Surrogate-model predictions

According to surrogate r2SCAN+rVV10, Fd-3m ZnAl2S4(100) on P4/mmm K2PtCl4(001) has an ideal work of separation (W_sep) of 0.28 J/m².
According to surrogate r2SCAN+rVV10, the α-W(100)/cubic ZrB12(100) interface has an ideal work of separation (W_sep) of 5.28 J/m².
At the surrogate r2SCAN+rVV10 level, the NaCl-type NdTe(100)/trirutile MgTa2O6(100) interface (remark: this method failed a lab check: work of separation) shows an ideal work of separation (W_sep) of 1.22 J/m².
According to surrogate r2SCAN+rVV10, Immm Nb3B4(001) on P63/mcm Y5Ge3(10-10) has an ideal work of separation (W_sep) of 3.15 J/m².
At the surrogate r2SCAN+rVV10 level, the cubic ScPd3(100)/hexagonal CrSb(10-10) interface shows an ideal work of separation (W_sep) of 2.33 J/m².
According to surrogate r2SCAN+rVV10, Ce(111) in contact with rock salt-structured KCl(001) (remark: this method failed a lab check: a work of adhesion's change between two substrates) has a separation work of 0.48 J/m².
According to surrogate r2SCAN+rVV10, the orthorhombic SrSn(001)/hexagonal Co(10-11) interface has an ideal work of separation (W_sep) of 1.9 J/m².
At the surrogate r2SCAN+rVV10 level, P6/mmm AlB2(0001) on Pm-3m YbHg(100) shows an ideal work of separation (W_sep) of 3.35 J/m².
According to surrogate r2SCAN+rVV10, Cu(111) in contact with rutile-structured SnO2(110) (remark: this method failed a lab check: a work of adhesion's change between two substrates) has a separation work of 1.73 J/m².
At the surrogate r2SCAN+rVV10 level, the tetragonal TiAl3(001)/α-Ti3AlC2(0001) interface shows an ideal work of separation (W_sep) of 4.45 J/m².
According to surrogate r2SCAN+rVV10, the hexagonal ScB2(0001)/rhombohedral SmSI(0001) interface (remark: this method failed a lab check: work of separation) has an ideal work of separation (W_sep) of 0.98 J/m².
At the surrogate r2SCAN+rVV10 level, P42/mnm SnO2(100) on I-43d Th3Sb4(110) shows an ideal work of separation (W_sep) of 2.86 J/m².